Machine-learning estimates, not calculations

Q: What does ML-predicted r2SCAN+rVV10 give for Ti8C5(01-12) on a PdSi(101) substrate?
A: The interface separation energy is 2.94 J m⁻².

Task: estimate the ML-predicted r2SCAN+rVV10 result for YIr2(111) on a SrF2(111) substrate (remark: this method failed a lab check: work of separation).
Answer: interface separation energy 0.83 J m⁻²